| crystal | space group | system | theory | remark | result |
|---|---|---|---|---|---|
| NiY<sub>5</sub>Zn<sub>4</sub> (111) | P4/mmm, tetragonal | - | ML-r2SCAN | - | workfunction 3.2 eV |
| Ba31YO31N | C2/m | O vacancy | ML-HSE06 | further charges may be stable | donor level (+/0) above E<sub>v</sub> 2.3 eV |
| amorphous Mg<sub>15.7</sub>La<sub>14.9</sub>Si<sub>10.1</sub>Sc<sub>3.1</sub>O<sub>43.3</sub>N<sub>12.9</sub> | - | - | ML-r2SCAN | a learned potential made the glass | formation energy -2.7 eV per atom |
| a-Al<sub>0.7</sub>Ca<sub>0.3</sub>O<sub>1.35</sub>/GaSb stack | - | - | ML-r2SCAN with hybrid band edges | a learned potential made the glass; this method failed a lab check | electron injection barrier 2.4 eV |
| CuSe2 on GaN(000-1) | - | - | ML-r2SCAN | - | γ<sub>int</sub> 1.1 J m-2 |
| Re<sub>6</sub>YZr<sub>2</sub> (110) | Cmcm, orthorhombic | - | ML-r2SCAN | - | workfunction 3.7 eV |
| HPRb<sub>2</sub> | Cmcm, orthorhombic | neutral rubidium-site vacancy, rubidium-rich environment | ML-r2SCAN | - | formation energy E<sub>f</sub> 1.6 eV |
| amorphous Si<sub>18.8</sub>Al<sub>14.5</sub>B<sub>2.9</sub>O<sub>63.8</sub> | - | - | ML-r2SCAN | a learned potential made the glass | static relative permittivity ε<sub>r</sub> 5.1 |
| FeI<sub>24</sub>Na<sub>8</sub>O<sub>2</sub>Ti<sub>7</sub> | Cm, monoclinic | - | ML-r2SCAN+U+rVV10 | - | effective mass of a hole (m*<sub>h</sub>) 7 m_0 |
| Cd<sub>4</sub>OS<sub>3</sub> | Pmn2<sub>1</sub>, orthorhombic | bromine-for-oxygen substitution | ML-DD-RSH-CAM | further charges may be stable | donor level (+/0) above E<sub>v</sub> 2.3 eV |
| a-Al<sub>2</sub>O<sub>3</sub> covered by Mo<sub>3</sub>Lu, with 4.5 interfacial O atoms per nm² | - | - | ML-r2SCAN | a learned potential made the glass; this method failed a lab check | effective work function 3.8 eV |
| NaY5In4 | I4/m | - | ML-PBEsol | - | intrinsic resistivity at 300 K 60 micro-ohm cm |
| a-Lu<sub>0.8</sub>Ti<sub>0.2</sub>O<sub>1.6</sub>/GaN stack | - | - | ML-r2SCAN with hybrid band edges | a learned potential made the glass; this method failed a lab check | electron injection barrier 1.4 eV |
| potassium wolframate (101) | P4<sub>2</sub>/m, tetragonal | - | ML-r2SCAN+rVV10 | - | E<sub>surf</sub> 0.4 J m-2 |
| amorphous germanium-arsenic-antimony (22 at.% Ge, 33 at.% As and 45 at.% Sb) | - | - | ML-r2SCAN with HSE06's shift | a learned potential made the glass; this method failed a lab check | predicted Tauc gap 0.3 eV |
| PtPb<sub>4</sub> on a GaN(000-1) substrate | - | - | ML-r2SCAN with HSE06 band edges | this method failed a lab check | E<sub>c</sub> − E<sub>F</sub> at the interface 2.1 eV |
| B<sub>2</sub>Ba<sub>2</sub>MnO<sub>6</sub> | C2/m, monoclinic | T = 300 K | ML-r2SCAN+U | - | lattice thermal conductivity without isotope scattering 2.4 W m-1 K-1 |
| Na2MgCl4 | Pnma | (100) surface, from the bulk band edges | ML-r2SCAN | - | ionization potential 7.8 eV |
| TlSb2F11 | P21/c | - | ML-r2SCAN | - | ΔE<sub>f</sub> -2.5 eV per atom |
| Ti-terminated Ti<sub>2</sub>SnC(0001) with an In(101) overlayer | - | - | ML-r2SCAN+rVV10 | this method failed a lab check | work of separation (WoS) 3.2 J m-2 |
| AlNb<sub>5</sub> | C2/m, monoclinic | - | ML-r2SCAN | - | free-carrier plasma frequency 4.3 eV |
| CaSiO3 | P-1 | Er on Ca's site, in the growth that favours it most | ML-r2SCAN with HSE06 band edges | further charges may be stable | midgap formation energy -0.8 eV |
| ordered USi<sub>0.75</sub>Sn<sub>0.25</sub>Te | Cm, monoclinic | - | ML-r2SCAN | - | free-carrier plasma frequency 1.4 eV |
| RuSc<sub>3</sub>Zn<sub>2</sub> (0001) | R-3m, rhombohedral | - | ML-r2SCAN | - | workfunction 3.3 eV |
| Hg<sub>2</sub>K<sub>2</sub>O<sub>6</sub>Te (100) | C2/m, monoclinic | - | ML-r2SCAN | - | E<sub>surf</sub> 0.4 J m-2 |
| layered perovskite rubidium lanthanum tantalate | - | - | ML-r2SCAN | - | isotopically pure average lattice thermal conductivity at 300 K (r2SCAN, BTE) 4 W m-1 K-1 |
| amorphous zirconium-magnesium-silicon (67 at.% Zr, 23 at.% Mg and 10 at.% Si) | - | - | ML-r2SCAN | a learned potential made the glass; the modulus is about 15% above a fully relaxed glass's | elastic modulus 77 GPa |
| aluminum molybdate | Pbcn, orthorhombic | interstitial hydrogen atom | ML-r2SCAN with HSE06 band edges | further charges may be stable | acceptor level (0/−) above E<sub>v</sub> 5.0 eV |
| Mo<sub>3</sub>Ti (013) | Immm, orthorhombic | - | ML-r2SCAN | - | workfunction 3.8 eV |
| Zn0.375Cd0.625Se/In0.1875Al0.375Ga0.4375As on MgSe(001) | - | - | ML-HSE06 + spin-orbit coupling | this method failed a lab check | CBO (In<sub>0.1875</sub>Al<sub>0.375</sub>Ga<sub>0.4375</sub>As − Zn<sub>0.375</sub>Cd<sub>0.625</sub>Se) 0.4 eV |
| Cs<sub>4</sub>GaInS<sub>5</sub> | Pna2<sub>1</sub>, orthorhombic | - | ML-r2SCAN+rVV10 | - | effective mass of a hole (m*<sub>h</sub>) 10 m_0 |
| Ca<sub>2</sub>Pt<sub>8</sub>Sn (0001) | P-6m2, hexagonal | - | ML-r2SCAN | - | workfunction 4.1 eV |